compound	symmetry	method	free-carrier plasma frequency [eV]
CoNi₂B₃	Cmcm	ML-r²SCAN	3.30
Au₄In₂AlSn₃	P3m1	ML-r²SCAN	5.80